Estimates from a network trained on simulations (not calculations).

When amorphous Cr63Ga37 oxynitride with 41% N is calculated with ML-r²SCAN+rVV10 (remark: a learned potential made the glass), the gravimetric density is 4.8 g cm⁻³.

When amorphous Si0.92Te0.08O0.62N0.92 is calculated with ML-r²SCAN+rVV10 (remark: a learned potential made the glass), the gravimetric density is 3.1 g cm⁻³.

We ran ML-r2SCAN on amorphous Fe88Ag9Al3 (remark: a learned potential made the glass) and found that its gravimetric density is 7.7 g cm⁻³.

When amorphous SiO2/Ta2O5-doped HfO2 (12.8 mol% SiO2 and 7 mol% Ta2O5) is calculated with ML-r²SCAN+rVV10 (remark: a learned potential made the glass), the gravimetric density is 8.4 g cm⁻³.

When amorphous Zn0.2Se0.8 is calculated with ML-r²SCAN+rVV10 (remark: a learned potential made the glass), the gravimetric density is 4.5 g cm⁻³.

When amorphous Hf0.38Si0.32Y0.3O0.59N0.84 is calculated with ML-r²SCAN+rVV10 (remark: a learned potential made the glass), the gravimetric density is 6.5 g cm⁻³.

When amorphous Zr93La4P3 oxide is calculated with ML-r²SCAN+rVV10 (remark: a learned potential made the glass), the gravimetric density is 5.5 g cm⁻³.

We ran ML-r²SCAN+rVV10 on amorphous Ge46Te30S24 (remark: a learned potential made the glass) and found that its gravimetric density is 4.7 g cm⁻³.